Within ML-HSE, La_Ca in CaLa2Te4 (I-42d) (remark: further charges may be stable) is found to have an ε(1+/0) − Ev of 1.74 eV.
Within ML-r2SCAN+rVV10, Cd2Ca2Hg3 (P4/mmm) is found to have a bulk modulus K of 48.7 GPa.
Within ML-r²SCAN, the (011) surface of Sr6Ag5In (Immm) is found to have a specific surface energy of 0.57 J/m2.
Within ML-r2SCAN+rVV10 with HSE06 band edges, the Pt(100)/monolayer MoTe2 contact (remark: this method failed a lab check) is found to have an n-type barrier height of 0.82 eV.
the Zn0.6875Cd0.3125Se–ZnSe heterointerface (substrate: Si(110)) was studied in ML-HSE06 + SOC (remark: this method failed a lab check), where its barrier height for holes going from Zn0.6875Cd0.3125Se to ZnSe equals 0.14 eV.
V_N in WN2 (P63/mmc) was studied in ML-HSE (remark: further charges may be stable), where its ε(1+/0) − Ev equals 0.63 eV.
Within ML-r2SCAN+rVV10, TlSO2F12 (C2/m) is found to have an effective mass of electrons of 5.4 m₀.
Within ML-r²SCAN, the (10-12) surface of In5As3S3 (P-3c1) is found to have an ionization potential of 5.58 eV.
Within ML-r²SCAN, a Ni2PtCd(100) slab (Aem2) is found to have a WF of 4.42 eV.
Sr2InAlO5 (P-1) was studied in ML-r²SCAN, where its ε_inf equals 3.44.
Within ML-HSE, a NaSmTe2(0001) slab (R-3m) (from the bulk band edges) (remark: 4f levels left out) is found to have an ionization potential of 3.59 eV.
TiN(001) in contact with Ti-terminated Ti2AlN(0001) was studied in ML-r2SCAN+rVV10 (remark: this method failed a lab check), where its interface separation energy equals 3.10 J/m2.